Neural-network predictions for real and hypothetical materials

* CoTi₆Sb₂ (P6̄2m): ML-r2SCAN+rVV10 second-order elastic constant C44 83.9 GPa
* C₁₄H₂₈Ta₂Br₁₂Zn (P1̄): ML-r2SCAN+rVV10 predicted smallest direct gap 2.18 eV